Estimates, from a fitted model

For each compound: ML-estimated bulk modulus [GPa]; ML-estimated Young's modulus [GPa]; ML-estimated modulus of rigidity [gigapascals]; ML-estimated heat of formation [eV per atom]
Ru$_2$IC (P6$_3$/mmc) | 79 92 35.5 0.18
BiPbO$_2$N | 83 113 45.4 -0.72
Mg$_{0.17}$Zn$_{0.83}$S | 74 80 29.5 -1.16
CoPdGe | 176 151 55 -0.34
Ce$_{0.93}$Gd$_{0.07}$O$_{1.935}$ | 201 214 82 -3.82
Li3Ba4In3Cd2Te12 | 27.7 37.7 15.2 -1.11
Mn$_{0.98}$Fe$_{0.01}$Sn$_{0.873}$V$_{0.097}$Sc$_{0.04}$B$_2$O$_6$ | 153 175 69 -2.38
PtFe2Al9 | 125 184 72 -0.40
NdFeAsO$_{0.8}$F$_{0.2}$ (P4/nmm) | 97 121 47.8 -1.94
B$_4$Ir$_3$O$_8$ | 221 250 97 -1.70
Ru$_5$P$_{0.25}$Sb$_{2.75}$ | 193 182 69 -0.18
Sn$_3$Pt | 94 98 34.5 -0.39
EuAsH$_5$CuO$_7$ | 58 66 24.6 -1.56
Ta0.8W0.2 | 215 220 82 -0.04
Ti$_{0.85}$Mo$_{0.15}$N$_{0.98}$ | 296 436 174 -1.59
Y0.9Sm0.1H2.9 | 76 122 50 -0.64
PbCaSe$_2$O$_8$ | 64 71 28.3 -1.46
Cd$_{10}$Ge$_3$Mo$_9$Au$_{12}$ | 142 123 44.1 -0.01
Lu0.75Fe0.25ClO | 57 77 29.8 -2.90
HfGd3 | 45.8 65 26.1 -0.09
La$_2$Bi$_6$Te$_3$Mo$_2$O$_{13}$ | 74 90 35.9 -1.73
Rb5Te3 | 16.1 20.4 8.0 -1.13
LaGe$_3$ (Pm$\bar{3}$m) | 67 96 37.3 -0.57
MgLiCl$_3$ | 31.1 39.9 16.0 -2.17